Wherever a method is named below, the value is a machine-learned estimate of what it would give, not a calculation or measurement. Some random noise has been added.

The association energy for neutral pair from neutral constituents (> 0 is attractive) obtained with ML-predicted HSE06 for the complex formed by vanadium replacing Mo and Cl replacing S in 2H-MoS2 (P6_3/mmc) is 1.6 eV.
For a pair made of arsenic incorporated on the oxygen sublattice and silicon incorporated on the oxygen sublattice in rutile SnO$_2$, the ML-predicted HSE06 binding energy for neutral defects (isolated defects minus complex) is about 0.8 eV.
For the binding energy (positive if they attract) (between neutral defects) of Be on Cd's site next to Bi on Cd's site in zinc-blende CdTe (F-43m), ML-predicted HSE06 yields 0.1 eV.
ML-predicted HSE06 | 1L MoSe₂ containing the Cu adatom and one Hf atom adsorbed on the sheet as nearest neighbours | neutral complex binding energy | about 1.8 eV
For the complex formed by an aluminum interstitial and a molybdenum interstitial in cuprite Cu2O, ML-predicted HSE06 gives the E_bind (positive if bound) for neutral pair from neutral constituents as 2.1 eV.
Based on ML-predicted HSE06, the binding energy of the complex (positive means attraction) for neutral pair from neutral constituents for F on Sb's site next to interstitial W in zinc-blende GaSb (F-43m) is estimated at 2.2 eV.
Result for Al_{i}-Au_{Si} in β-Si3N4 (P6_3/m), ML-predicted HSE06 level, E_bind for neutral pair from neutral constituents (positive if bound): about 9.0 eV.
ML-predicted HSE06 | Br at the As position paired with Sb at the Ga position in GaAs | binding energy (positive if they attract) (between neutral defects) | 1.3 eV
Density functional theory with ML-predicted HSE06 puts the association energy for neutral defects (> 0 is attractive) for N-site Br adjacent to N-site As (Br(N)–As(N)) in beta-silicon nitride at 0.7 eV.
ML-predicted HSE06 predicts the binding energy (neutral pair from neutral constituents, isolated defects minus complex) for a vacancy of F next to P on Ca's site in CaF2 (Fm-3m) to be 0.26 eV.
Evaluating the Eb (positive means attraction) for neutral pair from neutral constituents for Se_O–Al_i in MgO (magnesium monoxide) with ML-predicted HSE06 gives 0.7 eV.
If you need the Eb (neutral defects, energy released on pairing) for the Mn–vacancy complex (Mn_i–V_O) in cubic scandium oxide (Ia-3, no. 206), ML-predicted HSE06 gives about 1.5 eV.
Turning to Co substituting for W next to a F interstitial (Co_W–Fᵢ) in 2H-tungsten diselenide, the ML-predicted HSE06 pair binding energy for neutral defects (positive = bound) amounts to 1.4 eV.
If ML-predicted HSE06 is used for F in an interstitial position adjacent to Ca at the Ge position (F$_\text{i}$–Ca$_\text{Ge}$) in α-quartz GeO$_2$ (P3$_1$21), the resulting binding energy (positive if they attract) (between neutral defects) is 2.28 eV.
Density functional theory with ML-predicted HSE06 puts the E_bind (neutral pair from neutral constituents, isolated defects minus complex) for a Se-on-S substitution adjacent to a Mn-on-Mo substitution (SeS–MnMo) in 2H-molybdenum disulphide at about 0.1 eV.
Checked the ML-predicted HSE06 binding energy E<sub>b</sub> for neutral pair from neutral constituents (> 0 is attractive) for a Nb<sub>i</sub>-Bi<sub>S</sub> pair in 2H-WS<sub>2</sub> (P6<sub>3</sub>/mmc, no. 194) and got 1.0 eV.
Note that the ML-predicted HSE06 association energy for neutral pair from neutral constituents (positive if bound) for a nearest-neighbor F$_{i}$–Ta$_{i}$ pair in GaN is about 4.0 eV.
The predicted E_b for neutral pair from neutral constituents (positive means attraction) for a Ta_i-Y_Zr pair in ordered Hf0.5Zr0.5O2 (Pc, an ordered alloy), using ML-predicted HSE06, is 5.2 eV.
